Rough figures, taken from calculations and perturbed at random.

Applied to Li as an interstitial at the interface of GaAs on Ge(110) (1.46×10¹⁴ per cm²), approximate HSE gives the relative energy of an interstitial in the bulk of GaAs (main interface site as zero) as about 0.1 eV.
The table lists the approximate HSE energy with respect to the main interfacial site when replacing Si in the silicon interior for GaP on Si(001) with In incorporated on Si sites at the interface (1.69×10¹⁴ cm⁻²) as about 0.9 eV.
According to approximate HSE, the energy with respect to the main interfacial site when replacing Ge in the germanium interior for substitutional Mg on Ge or Si sites at the Ge/Si₀.₂₅Ge₀.₇₅(001) interface (1.59×10¹⁴ cm⁻²) (remark: the alloy is an ordered stand-in) equals about 0.0 eV.
Method: approximate HSE; property: ΔE (substituting for As in bulk AlAs, relative to the main interface site); structure: C incorporated on the As sublattice at the AlAs-on-GaAs(001) interface (1.56×10¹⁴ cm⁻²); value: about 0.12 eV.
Method: approximate HSE; property: energy of the substitutional solute in the first atomic layer on the Ge side, relative to the primary interface site; structure: Tl substituting for Ge or Si at the Ge/Si(110) heterointerface (1.59×10¹⁴ cm⁻²); value: 0.03 eV.
Turning to the GaAs/Ge(001) heterojunction with F incorporated interstitially at the interface (1.55×10¹⁴ cm⁻²), the approximate HSE energy of the interstitial configuration at the interface, measured from the primary interface site amounts to -0.05 eV.
Density functional theory with approximate r²SCAN puts the relative energy of an interstitial in the bulk of GaAs (main interface site as zero) for H as an interstitial at the interface of Al0.5Ga0.5As on GaAs(001) (1.56×10¹⁴ per cm²) at 0.10 eV.
Question: For the Si₀.₅Ge₀.₅/Si(111) heterojunction with Na incorporated interstitially at the interface (1.95×10¹⁴ cm⁻²) (remark: the alloy is an ordered stand-in), what is the relative energy of an interstitial in the bulk of Si₀.₅Ge₀.₅ (main interface site as zero) in approximate HSE? Answer: about 0.0 eV.
In the case of As incorporated on the N sublattice at the In₀.₂₅Ga₀.₇₅N-on-GaN(0001) interface (2.85×10¹⁴ cm⁻²), the energy difference ΔE for N-site substitution in the first In₀.₂₅Ga₀.₇₅N atomic layer, measured from the main interface site from approximate r²SCAN is about 0.0 eV.
System: H_i at the Al₀.₂₅Ga₀.₇₅N/GaN(0001) heterointerface (2.85×10¹⁴ cm⁻²); functional: approximate r²SCAN; relative energy of an interstitial in the bulk of GaN (main interface site as zero): about 0.02 eV.
Result for Fe in place of Al or Ga at the interface of Al0.5Ga0.5As on GaAs(001) (1.56×10¹⁴ per cm²), approximate HSE level, energy difference ΔE for Ga-site substitution in the first Al₀.₅Ga₀.₅As atomic layer, measured from the main interface site: 0.02 eV.
[approximate r²SCAN] The substitutional impurity energy on the silicon site in the second atomic plane of Si₀.₂₅Ge₀.₇₅, referenced to the principal interface site for substitutional C on Ge or Si sites at the Ge/Si₀.₂₅Ge₀.₇₅(001) interface (1.59×10¹⁴ cm⁻²) (remark: the alloy is an ordered stand-in) is 0.06 eV.
Approximate r²SCAN | substitutional Ga on Ge or Si sites at the Si/Si₀.₇₅Ge₀.₂₅(001) heterointerface (1.66×10¹⁴ cm⁻²) (remark: the alloy is an ordered stand-in) | ΔE vs. main interface site (Ge site, 3rd atomic layer of Si₀.₇₅Ge₀.₂₅) | 0.1 eV
In this work, the substitutional impurity energy on the germanium site in the second atomic plane of Si₀.₇₅Ge₀.₂₅, referenced to the principal interface site for aluminum substituted for germanium or silicon at the interface of Si₀.₇₅Ge₀.₂₅ grown on Si(110) (1.19×10¹⁴ cm⁻²) (remark: the alloy is an ordered stand-in) at the approximate r²SCAN level is about 0.00 eV.
In this work, the ΔE (substituting for Si in bulk Si₀.₅Ge₀.₅, relative to the main interface site) for antimony substituted for germanium or silicon at the interface of Si₀.₅Ge₀.₅ grown on Si(001) (1.69×10¹⁴ cm⁻²) (remark: the alloy is an ordered stand-in) at the approximate r²SCAN level is about 0.07 eV.
Checked the approximate r²SCAN ΔE (substituting for P in bulk InP, relative to the main interface site) for C incorporated on As or P sites at the In₀.₅Ga₀.₅As/InP(001) heterojunction interface (1.43×10¹⁴ cm⁻²) and got 0.20 eV.
Note that the approximate r²SCAN E(P site, 7th In₀.₅Ga₀.₅P atomic layer) − E(main interface site) for S incorporated on the P sublattice at the In₀.₅Al₀.₅P-on-In₀.₅Ga₀.₅P(001) interface (1.55×10¹⁴ cm⁻²) is -0.02 eV.
This section concerns Cl as an interstitial at the interface of Ge on Si(001) (1.69×10¹⁴ per cm²) (remark: another sort of site lies lower), whose energy with respect to the main interfacial site when replacing Ge in the germanium interior in approximate r²SCAN is about -0.63 eV.
